Crystal  Method  Remark  Effective work function [eV]
MnRh/a-SiO2 stack  ML-DFT-r2SCAN  a learned potential made the glass; this method failed a lab check  4.48